# Learned estimates of DFT results for possibly hypothetical materials (not simulated directly)

compound & space group & system & functional & result \\
\hline
HfTi3Mn2 & P4/mmm & - & ML-DFT-r2SCAN & bulk modulus 93 GPa \\
hexagonal Cu$_{9}$Mn$_{3}$La$_{2}$As$_{7}$ & P$\bar{6}$ & (12$\bar{3}$0) facet & ML-DFT-r2SCAN & surface energy 0.90 J/m2 \\